Surrogate-model predictions

Within ML-estimated HSE06, a complex of an Al_Si substitution and an extra, interstitial Cr atom in β-Si3N4 is found to have a binding energy when E_F lies at mid-gap of 0.88 eV.

Within ML-HSE06, O on Sb's site next to Si on Ga's site in zinc-blende GaSb (space group F-43m) is found to have a neutral binding energy of 1.07 eV.

Within estimated HSE06, the Se_O-H_i complex in β-Ga2O3 (remark: shallow levels aren't counted) is found to have a thermodynamic charge transition level (+3/+1) from the valence band of 1.12 eV.

Within ML-HSE06, the Sn_Al substitutional defect and one Cr atom in an interstitial position side by side in wurtzite AlN is found to have a binding energy (positive if they attract) (Sn_Al(+1) + Cr_i(+3) → Sn_Al–Cr_i(+4)) of -1.73 eV.

Within ML-predicted HSE06, a complex of interstitial Be and interstitial H in cubic diamond (C) is found to have a fixed-charge binding energy (q = 0) of 2.39 eV.

In on Cd's site next to K on Cd's site in zinc-blende CdTe was studied in estimated HSE06, where its binding energy (positive if they attract) (In_Cd(+1) + K_Cd(-1) → In_Cd–K_Cd(0)) equals 0.31 eV.

The Si_Zr-W_Zr complex in monoclinic ZrO2 was studied in ML-estimated HSE06 (remark: shallow levels aren't counted), where its transition level above valence band (+2/+1) equals 3.24 eV.

The first-neighbour pair formed by Mn at a site normally held by Ga and an extra Cu atom between lattice sites in alpha-GaN was studied in surrogate HSE06, where its complex binding energy for total charge +1 equals 0.84 eV.

Within estimated HSE06, Cu on Ga's site next to Mn on Ga's site in zinc-blende GaAs (space group F-43m) is found to have a binding energy when E_F lies at mid-gap of -0.16 eV.

Within estimated HSE06, migration of interstitial bismuth in Si2N2O (space group Cmc21) (orthorhombic, charge +1) is found to have a kinetic barrier to long-range diffusion of 1 eV.

Within ML-predicted HSE06, the nearest-neighbour pair of Cl at an interstitial site and one Mn atom in place of a host W atom in 2H-WS2 is found to have a binding energy with the Fermi level at mid-gap of 1.01 eV.

A complex of W on the Hf site and a Li interstitial in monoclinic HfO2 was studied in ML-predicted HSE06, where its complex binding energy for total charge -2 equals 1.1 eV.

Ru in interstitial configuration carrying total charge +1 in SiC (4H) was studied in surrogate HSE06, where its migration barrier equals 2.28 eV.

The 1NN complex of an interstitial C atom with Hf occupying one Al site in alpha-Al2O3 (space group R-3c) was studied in estimated HSE06, where its binding energy (positive if they attract) (Hf_Al(0) + C_i(-2) → Hf_Al–C_i(-2)) equals 1.79 eV.

Zn-site Ge with an adjacent Zn vacancy carrying total charge -2 in ZnTe (space group F-43m) (zinc-blende) was studied in ML-estimated r2SCAN, where its diffusion barrier equals 1.57 eV.

I on P's site next to interstitial Fe in zinc-blende InP (space group F-43m) was studied in ML-HSE06, where its binding energy of the neutral pair equals 0.2 eV.

The nearest-neighbour configuration of the Cl-on-Se substitution and a single Cu interstitial in zinc-blende ZnSe was studied in ML-HSE06 (remark: shallow levels aren't counted), where its transition level for +2/0 relative to the VBM equals 1.8 eV.

Within ML-estimated HSE06, the S_Ge-Ta_Ge complex in germanium is found to have a binding energy (positive if they attract) (S_Ge(0) + Ta_Ge(+1) + 2 e⁻ → S_Ge–Ta_Ge(-1)) of 1.11 eV.

Within surrogate HSE06, the P_N-Sb_B pair in bulk hexagonal BN (remark: shallow levels aren't counted) is found to have a transition level above valence band (+1/0) of 2.37 eV.

Within surrogate HSE06, a nearest-neighbor pair of yttrium at a titanium site and carbon on the oxygen site in rutile TiO2 (space group P42/mnm) (remark: shallow levels aren't counted) is found to have a transition level above valence band (+3/0) of 2.67 eV.

Within ML-HSE06, a complex of a Co atom at an interstitial site and a Si_i interstitial in c-Si is found to have a binding energy (positive if they attract) (Fermi level at the conduction band's bottom) of 1.71 eV.

Sr replacing a Hf atom next to a Ta_Zr substitution in HfZrO4 (space group Pc) (an ordered alloy) was studied in ML-estimated HSE06 (remark: shallow levels aren't counted), where its +2/+1 level, VBM-referenced equals 0.54 eV.

A complex of substitutional In on the Ti sublattice and K on the Ti site in tetragonal SrTiO3 was studied in surrogate HSE06 (remark: shallow levels aren't counted), where its transition level below conduction band (0/-2) equals 2.47 eV.

Sn on Zr's site next to interstitial Cr in zircon, ZrSiO4 was studied in estimated HSE06, where its binding energy at E_F = mid-gap equals 0.41 eV.

Within surrogate HSE06, an interstitial Na atom and a single Na interstitial side by side in α-quartz SiO2 (remark: shallow levels aren't counted) is found to have a transition level above valence band (+2/0) of 5.13 eV.

Selenium replacing a sulfur atom paired with a Ni_i interstitial in zinc-blende ZnS was studied in ML-predicted HSE06, where its equilibrium binding energy at the conduction band's bottom equals 0.14 eV.

Within ML-predicted HSE06, P on O's site next to a vacancy of Ce in fluorite CeO2 is found to have a binding energy (positive if they attract) (between neutral defects) of 6.56 eV.

Interstitial niobium diffusion in BAs (space group F-43m) (zinc-blende, charge +3) was studied in surrogate r2SCAN, where its migration barrier equals 2.54 eV.

Within ML-estimated r2SCAN, interstitial vanadium diffusion in tetragonal tin monoxide (doubly positive) is found to have a migration barrier of 0.98 eV.

Within estimated HSE06, the +2 state of S_int in Sc2O3 (bixbyite) is found to have a migration barrier of 1.63 eV.

Within estimated HSE06, the Zr_Al substitutional defect immediately neighbouring Nb occupying one La site in rhombohedral LaAlO3 (space group R-3c) is found to have a E_B (neutral) of 0.87 eV.

Within surrogate HSE06, the In_Mo-Sr_Mo pair in 2H-MoS2 (remark: shallow levels aren't counted) is found to have a distance of the 0/-1 level below the conduction band of 1.29 eV.